Surrogate-model predictions:

ML-r2SCAN+rVV10 run on bilayer Mn2BiTe2 (remark: this method failed a lab check) finished: separation energy per unit area = 0.41 J/m2
ML-DFT (PBEsol) run on LiN₁₂Si₆Ta₃ (P6₃/mcm, No. 193) finished: estimated electronic band gap = 0.0 eV
ML-r2SCAN with HSE06 band edges run on LaZn₅/gallium arsenide (100) contact (remark: this method failed a lab check) finished: Ec − EF at the interface = 0.3 eV
ML-HSE06 hybrid DFT run on ErLuO2(O2) (Cm) (remark: 4f levels left out) finished: estimated electronic band gap = 6.0 eV
ML-r2SCAN+rVV10 run on a-Ti-Nb-Y-O (cation ratio Ti:Nb:Y = 78:17:5) (remark: a learned potential made the glass) finished: gravimetric density = 4.2 g/cm³
ML-r2SCAN+U and HSE06 run on MnBi2FeO6 (R3) finished: εs = 46
ML-r2SCAN meta-GGA run on Ti3In4Ge2Pd13 (P21/c) finished: plasma energy = 2.4 eV
ML-HSE06+SOC run on gallium antimonide/In₀.₆₂₅Ga₀.₃₇₅As heterojunction, pseudomorphic on InAs₀.₁₂₅P₀.₈₇₅(110) (remark: this method failed a lab check) finished: conduction band offset of In₀.₆₂₅Ga₀.₃₇₅As with respect to GaSb = -0.8 eV